Estimates, from a fitted model

Al1 Bi1 I6 [C2/m] shows an ML-estimated heat of formation of around -0.63 eV/atom. Au2 Ba1 Te2 is characterized by a room-temperature ML-estimated formation energy of -0.76 eV/atom.